# Approximate values from a learned model for known or invented materials

ML-DFT (r2SCAN) predicts that Ti4MoIr3 (Fmmm) has an optical absorption per unit volume of a small spherical particle in water between 400 and 700 nm of 8.9 μm²/μm³.
ML-DFT (r2SCAN) predicts that Y2PdIn (P21/m) has an optical absorption per unit volume of a small spherical particle in water between 400 and 700 nm of 25 μm²/μm³.
ML-DFT (r2SCAN) gives ScHfAu6 (P4/mmm) an optical absorption per unit volume of a small spherical particle in water between 400 and 700 nm of 21 μm²/μm³.
ML-DFT (r2SCAN) gives InNiBi (P-62m) an optical absorption per unit volume of a small spherical particle in water between 400 and 700 nm of 12 μm²/μm³.
ML-DFT (r2SCAN) gives Ba3Zn2Si7 (Cmmm) an optical absorption per unit volume of a small spherical particle in water between 400 and 700 nm of 14 μm²/μm³.
ML-DFT (r2SCAN) predicts that Ca3B3RuRh2C3 (P4/nmm) has an optical absorption per unit volume of a small spherical particle in water between 400 and 700 nm of 20 μm²/μm³.
ML-DFT (r2SCAN) predicts that Mg2Au4InSn (R-3m) has an optical absorption per unit volume of a small spherical particle in water between 400 and 700 nm of 8.0 μm²/μm³.
ML-DFT (r2SCAN) gives CaYAu5Ga2 (P4/mmm) an optical absorption per unit volume of a small spherical particle in water between 400 and 700 nm of 22 μm²/μm³.
ML-r²SCAN+rVV10 predicts that Sc3Hf2Sb3 (Pnma) has an optical absorption per unit volume of a small spherical particle in water between 400 and 700 nm of 16 μm²/μm³.
ML-DFT (r2SCAN) predicts that TiNi6Al2 (C2/m) has an optical absorption per unit volume of a small spherical particle in water between 400 and 700 nm of 14 μm²/μm³.
ML-DFT (r2SCAN) gives Sc5Si3 (P63/mcm) an optical absorption per unit volume of a small spherical particle in water between 400 and 700 nm of 16 μm²/μm³.
ML-DFT (r2SCAN) predicts that Y9Si2AgRuAu (P2/m) has an optical absorption per unit volume of a small spherical particle in water between 400 and 700 nm of 19 μm²/μm³.
ML-DFT (r2SCAN) gives Se4Nb4Mo3 (C2/m) an optical absorption per unit volume of a small spherical particle in water between 400 and 700 nm of 11 μm²/μm³.
ML-DFT (r2SCAN) gives Ta8Nb (I4/mmm) an optical absorption per unit volume of a small spherical particle in water between 400 and 700 nm of 19 μm²/μm³.
ML-DFT (r2SCAN) gives YCr10Co4P18 (F222) an optical absorption per unit volume of a small spherical particle in water between 400 and 700 nm of 10 μm²/μm³.
ML-DFT (r2SCAN) gives ZrTiNi2Au2Al2 (P-4m2) an optical absorption per unit volume of a small spherical particle in water between 400 and 700 nm of 13 μm²/μm³.